Surrogate-model predictions

With ML-r2SCAN+rVV10, we obtain for Rh(111) in contact with CuAl2-type Ni₂B(112) (remark: this method has passed no lab check, and failed one on pairs that react) a work of separation of 4.6 J/m².

Calculations on Pmmn RuB2(110) on Cmce P(010) with ML-r2SCAN+rVV10 (remark: this method failed a lab check: work of separation) yield a work of separation of 1.3 J/m².

With ML-r2SCAN+rVV10, we obtain for the hexagonal Pt₂Si₃(10-10)/hexagonal ZnS(10-10) [4H polytype] interface (remark: this method failed a lab check: work of separation) a work of separation of 1.1 J/m².

Calculations on Fm-3m Al(100) on C2/m Pt3Si(110) with ML-r2SCAN+rVV10 yield a work of separation of 3.8 J/m².